compound  symmetry  system  method  remark  ionisation energy [eV]
BeSbH4WNO7(-1 1 2) slab  P-1, no. 2  from the bulk band edges  ML-HSE06  -  8.58
CuHgO2(11-26) slab  R-3m, no. 166  from the bulk band edges  ML-r2SCAN  -  5.52
BaMgCo2F8(0 0 1) slab  P2/m, no. 10  from the bulk band edges  ML-HSE06  -  6.54
CaCu2S4(0 1 0) slab  Pmna, no. 53  from the bulk band edges  ML-r2SCAN  -  5.56
cesium hexachloroplatinate(IV)  Fm-3m, no. 225  (3 3 1) face, from the bulk band edges  ML-HSE06  -  7.87
BiMnBO5  P-1  (100) surface, from the bulk band edges  ML-HSE06  -  6.44
PBO3  R-3c  (10-14) surface, from the bulk band edges  ML-HSE06  -  6.96
Zn4MnTe5(11-20) slab  P3m1, no. 156  from the bulk band edges  ML-HSE06  -  5.60
Ca2CuGeSe4O12(2-1-13) slab  R3, no. 146  from the bulk band edges  ML-r2SCAN  -  6.04
Cs2Hg2S3(0 1 1) slab  Amm2, no. 38  from the bulk band edges  ML-r²SCAN+rVV10  -  4.57
Na2LuBiTe4  P2/m  (100) surface, from the bulk band edges  ML-r²SCAN+rVV10  -  4.79
GST225(01-13) slab  P-3m1, no. 164  from the bulk band edges  ML-r²SCAN+rVV10  -  4.41
YCuOSe(1 0 0) slab  P4/nmm, no. 129  from the bulk band edges  ML-r2SCAN  -  4.06
La7Cr7O30(11-20) slab  R-3, no. 148  from the bulk band edges  ML-r²SCAN+U  -  5.69
CuVN2(1 1 0) slab  Pna21, no. 33  from the bulk band edges  ML-HSE06  -  5.57
FrNa2TaSe4(1 0 3) slab  I-42m, no. 121  from the bulk band edges  ML-r²SCAN+rVV10  -  5.07
Pr3Si6N11(1 0 0) slab  P4bm, no. 100  from the bulk band edges  ML-HSE06  4f levels left out  5.19
Ga3VO6(10-11) slab  R3, no. 146  from the bulk band edges  ML-r²SCAN+U  -  5.97
scandium(III) fluoride(01-12) slab  P-3c1, no. 165  from the bulk band edges  ML-r2SCAN  -  10.87
C14H8AsSb5  P-1  (10-1) surface, from the bulk band edges  ML-r²SCAN+rVV10  -  4.51
Sr3(InO3)2(0001) slab  R-3c, no. 167  from the bulk band edges  ML-HSE06  -  5.43
NdScTeO6  P-31c  (10-11) surface, from the bulk band edges  ML-r²SCAN+U  4f levels left out  6.89
Ca6NbO8(1 1 0) slab  Fm-3m, no. 225  from the bulk band edges  ML-HSE06  -  3.38
MnV4O12(0 0 1) slab  P1, no. 1  from the bulk band edges  ML-r2SCAN  -  8.73
BaRaBe3As2O2(1 0 1) slab  I4/mmm, no. 139  from the bulk band edges  ML-HSE06  -  3.94
BeGeO3(10-10) slab  P63cm, no. 185  from the bulk band edges  ML-HSE06  -  8.36
Mg2CdHg2Te5(0 0 1) slab  I-4m2, no. 119  from the bulk band edges  ML-HSE06  -  5.48
orthorhombic perovskite TmRhO3(0 1 0) slab  -  from the bulk band edges  ML-r2SCAN  4f levels left out  5.89
Be3O2Se  Cc  (010) surface, from the bulk band edges  ML-HSE06  -  6.44
Ga7AlSb8(2 1 0) slab  F-43m, no. 216  from the bulk band edges  ML-HSE06  -  4.70
copper metagermanate(11-20) slab  R-3, no. 148  from the bulk band edges  ML-r2SCAN  -  7.62
Nd2Dy2Ti3O12(0 1 0) slab  P-1, no. 2  from the bulk band edges  ML-HSE06  4f levels left out  7.26